Estimates for ideal, clean interfaces

Ru (10-11)/Ti2O3 (0001) interface; ML-estimated r2SCAN+rVV10; work of separation 2.78 J/m²
Ce (001)/HfC (110); ML-estimated r2SCAN+rVV10 (remark: this method has passed no lab check, and failed one on pairs that react); work of separation 3.95 J/m²
R3m NiS(02-21) on Im-3m Ta(110); ML-estimated r2SCAN+rVV10; work of separation 4.17 J/m²
VP (10-10)/ScNi2 (110) interface; ML-estimated r2SCAN+rVV10; work of separation 3.58 J/m²
Cmcm CaTi2O4(001) on Fm-3m Th(100); ML-estimated r2SCAN+rVV10; work of separation 1.75 J/m²
P63/mmc Zr(0001) on I4/mmm Sr2TiO4(110); ML-estimated r2SCAN+rVV10 (remark: this method failed a lab check: work of separation); work of separation 2.19 J/m²
Fd-3m LiGa(111) on R-3m B6As(10-11); ML-estimated r2SCAN+rVV10 (remark: this method failed a lab check: work of separation); work of separation 2.04 J/m²
MoP (0001)/NdMg2 (100) interface; ML-estimated r2SCAN+rVV10; work of separation 3.2 J/m²
hexagonal C (0001)/V (110) interface; ML-estimated r2SCAN+rVV10; work of separation 1.99 J/m²
Mo2N (001)/CaAg (111) interface; ML-estimated r2SCAN+rVV10; work of separation 1.89 J/m²
TaSe3 (10-2)/Nb (110) interface; ML-estimated r2SCAN+rVV10; work of separation 2.73 J/m²
Nb (111)/cubic CdS (110) interface; ML-estimated r2SCAN+rVV10 (remark: this method failed a lab check: work of separation); work of separation 2.33 J/m²
CoSi (100)/SnS2 (0001) interface; ML-estimated r2SCAN+rVV10 (remark: this method failed a lab check: work of separation); work of separation 1.01 J/m²
SrO (100)/AgLaOS (001) interface; ML-estimated r2SCAN+rVV10; work of separation 1.17 J/m²
hexagonal C (0001)/FeRh (100) interface; ML-estimated r2SCAN+rVV10; work of separation 1.36 J/m²
PaN (100)/LiTa3O8 (010) interface; ML-estimated r2SCAN+rVV10 (remark: this method failed a lab check: work of separation); work of separation 2.71 J/m²